A fitted model's guesses for materials that may not exist (not calculations)

Y3Ga2Ge3 (P-62m) by ML-DFT-r2SCAN → resistivity times mean free path along best axis 17.7 ×10⁻¹⁶ Ω m²
La2Sr4InSi3 (P-4m2) by ML-DFT-r2SCAN → resistivity times mean free path along best axis 34.1 ×10⁻¹⁶ Ω m²
WRuB2 (P4/mmm) by ML-DFT-r2SCAN → resistivity times mean free path along best axis 6.32 ×10⁻¹⁶ Ω m²
TbOsVO (R3m) by ML-DFT-r2SCAN → resistivity times mean free path along best axis 20.1 ×10⁻¹⁶ Ω m²
Pd12AuSn3 (Pmmm) by ML-DFT-r2SCAN → resistivity times mean free path along best axis 16.5 ×10⁻¹⁶ Ω m²
Sr3AlVNi3Mo2 (Cmcm) by ML-DFT-r2SCAN → resistivity times mean free path along best axis 15.5 ×10⁻¹⁶ Ω m²
TaV3Ag10Pt8 (Pmmm) by ML-DFT-r2SCAN → resistivity times mean free path along best axis 16.0 ×10⁻¹⁶ Ω m²
ZrInSn2 (Cmmm) by ML-DFT-r2SCAN → resistivity times mean free path along best axis 13.8 ×10⁻¹⁶ Ω m²
Hf2TiPd9 (P4/mmm) by ML-DFT-r2SCAN → resistivity times mean free path along best axis 42.3 ×10⁻¹⁶ Ω m²
La2Ru12Bi7 (P-6) by ML-DFT-r2SCAN → resistivity times mean free path along best axis 19.5 ×10⁻¹⁶ Ω m²
Pd4O3Ti2 (C2/m) by ML-DFT-r2SCAN → resistivity times mean free path along best axis 13.4 ×10⁻¹⁶ Ω m²
Cs4NiZn3 (Pmm2) by ML-DFT-r2SCAN → resistivity times mean free path along best axis 25.1 ×10⁻¹⁶ Ω m²